# Surrogate-model predictions for known or invented materials (not first-principles results)

| Compound | Symmetry | Functional | Static relative permittivity |
|---|---|---|---|
| triclinic C6H20CuN4O6 | P-1, No. 2 | ML-r2SCAN | 4.45 |